Estimates, from a fitted model

# ML-estimated volume per atom [Å³/atom]; ML-estimated heat of formation [eV/atom]; ML-estimated room-temperature thermal conductivity [W/(m K)]
IrMn$_{13}$Lu$_{4}$: 15.90, -0.19, 3.53
Te$_{2}$Re$_{3}$Se$_{7}$I$_{10}$: 34.0, -0.17, 0.72
Be$_{4}$MoAl: 10.31, -0.23, 29.4
Ge(IO3)2: 14.84, -0.83, 2.99
LaNaP$_{4}$O$_{12}$: 13.16, -2.79, 2.34
Er$_{2}$LuIO$_{4}$: 16.99, -3.55, 2.85
Zn$_{2}$DyO$_{5}$: 12.14, -2.09, 3.42
SnLa$_{3}$I$_{3}$: 38.1, -1.41, 1.80
Gd3ScO6: 14.62, -3.85, 4.46